Surrogate-model predictions for known or invented materials (not first-principles results):

We ran ML-r2SCAN on Hf1 P1 (Fm$\bar{3}$m) and found that its estimated band gap is 0.00 eV.
When Ni1 Sr1 Te2 (R$\bar{3}$m) is calculated with ML-r2SCAN, the shear modulus is 22.7 GPa.
We ran ML-r2SCAN+rVV10 on bilayer Nb$_{3}$SiTe$_{6}$ (remark: this method failed a lab check) and found that its work of separation is 0.360 J/m².
We ran ML-HSE06+SOC on the ZnTe/ZnMgTe (87.5% Zn) heterojunction (substrate: ZnTe(001)) (remark: this method failed a lab check) and found that its hole barrier from the first layer into the second is 0.09 eV.
When a ZnGa$_{2}$O$_{4}$(111)/WO$_{3}$(001) heterostructure is calculated with ML-r2SCAN+rVV10 with HSE06 band edges, the valence offset (film less substrate) is 1.04 eV.
We ran ML-r2SCAN on a dilute Bi solute in W (Im-3m) and found that its heat of solution from its element is 3.99 eV.
We ran an ML model of a dielectric-dependent hybrid+SOC on the β-Al$_{0.75}$In$_{0.25}$GaO$_{3}$/β-(Al$_{0.75}$Ga$_{0.25}$)$_{2}$O$_{3}$ heterojunction (substrate: β-Ga$_{2}$O$_{3}$(001)) (remark: this method failed a lab check) and found that its hole barrier from the first layer into the second is 0.25 eV.
When amorphous gallium tin oxide (Ga$_{0.56}$Sn$_{0.44}$O$_{1.72}$) is calculated with ML-r2SCAN+rVV10 (remark: a learned potential made the glass), the Young's modulus is 130 GPa.
When a Se-on-Sr antisite (Se$_{Sr}$) in Se8 Sr1 Zn7 (F$\bar{4}$3m) (at the chemical potential limit most favorable to the defect) is calculated with ML-r2SCAN with HSE06 band edges (remark: further charges may be stable), the formation energy with Fermi level in mid gap is 0.73 eV.
We ran ML-r2SCAN+rVV10 on the (0001) surface plane of Cr1 Nb2 Se4 (P$\bar{3}$m1) and found that its work function is 5.55 eV.
We ran ML-r2SCAN+rVV10 on Bi$_{3}$Se$_{4}$(0001) on top of Sc$_{5}$Ge$_{3}$(0001) (remark: this method failed a lab check) and found that its work of separation is 2.73 J/m².
We ran ML-r2SCAN on WGe$_{2}$ on top of AlSb(001) and found that its interface energy is 1.27 J/m².
We ran ML-HSE06+SOC on the InAs/In$_{0.1875}$Ga$_{0.8125}$As$_{0.25}$Sb$_{0.75}$ heterojunction (substrate: InAs(001)) (remark: this method failed a lab check) and found that its hole barrier from the first layer into the second is -0.51 eV.
We ran ML-r2SCAN on Ag1 Ca1 Ge2 Mg1 (I$\bar{4}$m2) (remark: without LO-TO splitting) and found that its highest zone-center phonon frequency is 294 cm-1.
We ran ML-r2SCAN+rVV10 on C$_{11}$H$_{15}$N$_{5}$O$_{2}$ (P$\bar{1}$) and found that its estimated band gap is 3.23 eV.
When amorphous Al-Ta-La-Hf-O (cation ratio Al:Ta:La:Hf = 79:10:8:3) is calculated with ML-r2SCAN (remark: a learned potential made the glass), the static dielectric constant is 11.4.
When B10 O21 Pb6 (P$\bar{1}$) is calculated with ML-r2SCAN, the hole mass is 4.0 m_e.
When O diffusion via vacancies in Ge1 Mg1 O6 Te1 (P$\bar{3}$1c) (ion charge: -2, path: the easiest) is calculated with ML-HSE06 on a learned potential's paths, the migration barrier is 1.27 eV.
We ran ML-HSE06+SOC on Si0.15625Ge0.84375/Si0.28125Ge0.59375Sn0.125 on Ge(001) (remark: this method failed a lab check) and found that its electron barrier from the first layer into the second is 0.00 eV.
We ran ML-r2SCAN on amorphous Ta79Ti10N11 (remark: a learned potential made the glass; the modulus is about 15% above a fully relaxed glass's) and found that its Young's modulus is 160 GPa.
When C1 Cr1 Si1 Ta4 (P6/mmm) is calculated with ML-r2SCAN, quasi-harmonic to first order, the mean linear thermal expansion at 300 K by r2SCAN is 5.5 10⁻⁶/K.
When Ag15 Ga5 In8 Sn8 (P$\bar{3}$m1) is calculated with ML-r2SCAN, the formation energy is 0.04 eV/atom.
We ran ML-r2SCAN on the (061) surface plane of Ag2 Al2 Ca1 Cu1 (Cmmm) and found that its surface energy is 1.11 J/m2.
We ran ML-r2SCAN on Ba1 Ca1 Pt1 Zn1 (Amm2) and found that its shear modulus is 16.2 GPa.